Neural-network predictions for real and hypothetical materials (not first-principles results):

Formula; Space group; Case; Functional; Remark; Result
Mg7Mn2RhC10N20; P-1, triclinic; -; ML-DFT (r2SCAN); -; static dielectric constant κ 9
H2BPO5; P1, triclinic; -; ML-r2SCAN+rVV10; -; ΔE_f -2.0 eV atom⁻¹
GaAlN2; Pmc21, orthorhombic; Si_Ga defect; ML-hybrid DFT (HSE06); further charges may be stable; E(+1/0) - E_VBM 4.4 eV
Pr2CoRu3Ge4; P3, trigonal; -; ML-DFT (r2SCAN); -; shear modulus G 65 GPa
Na2Ac2PuTlO10; I4/mmm; -; ML-r2SCAN+rVV10; -; predicted bandgap 1.4 eV
YScO3 (100)/Cu (100) interface, fit 3; -; -; ML-r2SCAN+rVV10; this method failed a lab check; interfacial work of separation 1.4 J/m²
AlAsP (P fraction 0.1875)/AlGaAs (Al fraction 0.1875) heterojunction on a (001) GaAs substrate; -; -; ML-HSE06 + SOC; this method failed a lab check; VBO (AlAs0.8125P0.1875 − Al0.1875Ga0.8125As) -0.6 eV
cubic LaAlO3 (110)/Y2O3 (110) junction; -; -; ML-r2SCAN+rVV10 with HSE06 band edges; -; VBO (LaAlO3 − Y2O3) 0.1 eV
Sr3Si2As4; C2/c, monoclinic; Ge_As defect; ML-DD-RSH-CAM; further charges may be stable; E(+1/0) - E_VBM 0.2 eV
Li2Mo3Te4; P-1, triclinic; Mn_Mo defect; ML-r2SCAN+rVV10 with HSE06 band edges; further charges may be stable; E(+1/0) - E_VBM 0.2 eV
Nb2Se (100) on CaHI (001); -; -; ML-r2SCAN+rVV10 with HSE06 band edges; this method failed a lab check; electron barrier height 0.8 eV
(10-10)-oriented Al5P3Te3 surface; P63, hexagonal; -; ML-DFT (r2SCAN); -; IP 5.5 eV
β-(Al0.25Ga0.75)2O3/β-Al0.5In0.5GaO3 heterojunction on a (−201) β-Al1.5Ga0.5O3 substrate; -; -; an ML model of a dielectric-dependent hybrid + SOC; this method failed a lab check; CBO (β-Al0.5In0.5GaO3 − β-Al0.5Ga1.5O3) -0.4 eV
SrHI2; C2/m, monoclinic; -; an ML model of an optimally tuned hybrid with spin-orbit coupling; -; predicted bandgap 6.3 eV
CoB (110)/A15 W (100) interface; -; -; ML-r2SCAN+rVV10; this method failed a lab check; interfacial work of separation 5.8 J/m²
La2O2Se; I4/mmm, tetragonal; -; ML-DFT (r2SCAN); -; clamped-ion permittivity ε_∞ computed with the r2SCAN functional 5.5
Pm-3m NdCd(100) on Fm-3m NaCl(100); -; -; ML-r2SCAN+rVV10; this method failed a lab check; interfacial work of separation 0.5 J/m²
Zn2Al3; I41md, tetragonal; -; ML-DFT (r2SCAN); -; predicted bandgap 0.0 eV
MgTa2Co2; P4/mbm, tetragonal; -; ML-DFT (r2SCAN); -; plasma frequency ω_p 2.4 eV
Bi2HfO4S; P21/c, monoclinic; V_Hf defect; ML-r2SCAN with HSE06 band edges; further charges may be stable; E(+1/0) - E_VBM 0.3 eV
EuZnBi2; I4/mmm, tetragonal; interchange of one Bi atom and one Zn atom, charge: 0; ML-r2SCAN+rVV10; -; formation energy of a pair of neighbouring anti-site defects 2.0 eV
(11-20)-oriented Mg4BaTe5 surface; P3m1, trigonal; -; ML-RPBE; -; E_ads(H) from RPBE 1.4 eV
melt-quenched amorphous GaHfOxNy (Ga:Hf = 82:18, O:N = 50:50); -; -; ML-r2SCAN+rVV10; a learned potential made the glass; formation energy -1.5 eV atom⁻¹
melt-quenched amorphous Ga11Ge27Se62; -; -; ML-r2SCAN+rVV10; a learned potential made the glass; Young's modulus 23 GPa